| crystal | theory | remark | effective work function [eV] |
|---|---|---|---|
| crystalline ReRh deposited on HfO$_{2}$, interfacial oxygen 7 nm⁻² | ML-DFT (r2SCAN) | a learned potential made the glass; this method failed a lab check | 5.66 |
| crystalline TaAlN$_{2}$ deposited on Al$_{2}$O$_{3}$, interfacial oxygen 4.5 nm⁻² | ML-DFT (r2SCAN) | a learned potential made the glass; this method failed a lab check | 4.25 |
| Al$_{3}$Sb deposited on Al$_{2}$O$_{3}$ | ML-DFT (r2SCAN) | a learned potential made the glass; this method failed a lab check | 3.66 |
| W$_{3}$Ir deposited on SiO$_{2}$ | ML-DFT (r2SCAN) | a learned potential made the glass; this method failed a lab check | 4.33 |
| crystalline Hf$_{3}$Nb deposited on Al$_{2}$O$_{3}$ | ML-DFT (r2SCAN) | a learned potential made the glass; this method failed a lab check | 3.65 |
| crystalline Nb$_{3}$ZrN$_{4}$ deposited on ZrO$_{2}$, interfacial oxygen 7 nm⁻² | ML-DFT (r2SCAN) | a learned potential made the glass; this method failed a lab check | 4.73 |
| Y$_{3}$Ca deposited on HfO$_{2}$ | ML-DFT (r2SCAN) | a learned potential made the glass; this method failed a lab check | 3.24 |
| largely disordered BaW on amorphous ZrO2 with 2 O/nm² between them | ML-DFT (r2SCAN) | a learned potential made the glass; this method failed a lab check | 3.37 |
| crystalline Y deposited on ZrO$_{2}$, interfacial oxygen 2 nm⁻² | ML-DFT (r2SCAN) | a learned potential made the glass; this method failed a lab check | 3.44 |
| crystalline Ni$_{3}$Ir deposited on HfO$_{2}$ | ML-DFT (r2SCAN) | a learned potential made the glass; this method failed a lab check | 4.76 |
| FeAl deposited on Al$_{2}$O$_{3}$, interfacial oxygen 4.5 nm⁻² | ML-DFT (r2SCAN) | a learned potential made the glass; this method failed a lab check | 4.04 |
| crystalline Sb$_{3}$V deposited on ZrO$_{2}$ | ML-DFT (r2SCAN) | a learned potential made the glass; this method failed a lab check | 4.37 |
| Mn$_{3}$Ir deposited on ZrO$_{2}$ | ML-DFT (r2SCAN) | a learned potential made the glass; this method failed a lab check | 4.36 |
| crystalline AuTa deposited on HfSiO$_{4}$, interfacial oxygen 7 nm⁻² | ML-DFT (r2SCAN) | a learned potential made the glass; this method failed a lab check | 5.00 |
| AuV deposited on HfO$_{2}$, interfacial oxygen 7 nm⁻² | ML-DFT (r2SCAN) | a learned potential made the glass; this method failed a lab check | 4.73 |
| PdZr deposited on HfO$_{2}$, interfacial oxygen 2 nm⁻² | ML-DFT (r2SCAN) | a learned potential made the glass; this method failed a lab check | 3.72 |
| largely disordered La$_{3}$Zr deposited on HfO$_{2}$, interfacial oxygen 4.5 nm⁻² | ML-DFT (r2SCAN) | a learned potential made the glass; this method failed a lab check | 3.30 |
| BiZn deposited on SiO$_{2}$ | ML-DFT (r2SCAN) | a learned potential made the glass; this method failed a lab check | 4.09 |
| PdSb deposited on ZrO$_{2}$ | ML-DFT (r2SCAN) | a learned potential made the glass; this method failed a lab check | 4.69 |
| largely disordered HfY deposited on ZrO$_{2}$ | ML-DFT (r2SCAN) | a learned potential made the glass; this method failed a lab check | 3.52 |
| Lu$_{3}$Ga deposited on HfO$_{2}$ | ML-DFT (r2SCAN) | a learned potential made the glass; this method failed a lab check | 3.30 |
| FeMn on amorphous ZrO2 | ML-DFT (r2SCAN) | a learned potential made the glass; this method failed a lab check | 4.25 |
| CdAl on amorphous HfO2 | ML-DFT (r2SCAN) | a learned potential made the glass; this method failed a lab check | 3.49 |
| crystalline Pt$_{3}$W deposited on HfO$_{2}$, interfacial oxygen 2 nm⁻² | ML-DFT (r2SCAN) | a learned potential made the glass; this method failed a lab check | 5.02 |